Surrogate-model predictions for possibly hypothetical materials (not calculations).

Crystal & Space group & Functional & Remark & Predicted VBM–CBM gap [eV] \\
\hline
calcium telluride Ca$_3$Te$_4$ & Pm$\bar{3}$n & ML-DFT-r2SCAN & - & 0.0 \\
K2Ba3P4 & Pnma & ML-r2SCAN+rVV10 & - & 1.1 \\
thulium zinc nitride Tm$_3$ZnN & Pm$\bar{3}$m & ML-DFT-r2SCAN & 4f levels left out & 0.0 \\
CaAuCd & Pnma & ML-DFT-r2SCAN & - & 0.0 \\